A fitted model's guesses for materials that may not exist (not simulated directly).

formula & symmetry & system & functional & remark & charge-state transition level (-/0) referenced to the VBM [eV] \\
\hline
A-type dysprosium oxide & - & Sb on the O site (Sb_{O}) & ML-r2SCAN with HSE06 band edges & further charges may be stable; 4f levels left out & 3.05 \\
indium nitrate & Cc & F on the O site (F_{O}) & ML-r2SCAN with HSE06 band edges & further charges may be stable & 2.78 \\
K2Rb2YScU2Te8 & P31m & Te vacancy & ML-DD-RSH-CAM & further charges may be stable & 1.60 \\
Ca2GaNbO6 & I4/m & O vacancy (V_{O}) & ML-HSE06 & further charges may be stable & 4.33 \\
HgS & P3221 & N on S's site & ML-r2SCAN+rVV10 with HSE06 band edges & further charges may be stable & 1.10 \\
Ag2MgSnSeS3 & Cm & Li on the Mg site (Li_{Mg}) & ML-r2SCAN+rVV10 with HSE06 band edges & further charges may be stable & 0.12 \\
YCuO2 & R-3m & Cl on O's site & ML-r2SCAN with HSE06 band edges & further charges may be stable & 2.87 \\
LiGa2AlS5 & Cmc21 & Al antisite on the Ga site (Al_{Ga}) & ML-r2SCAN with HSE06 band edges & further charges may be stable & 3.24 \\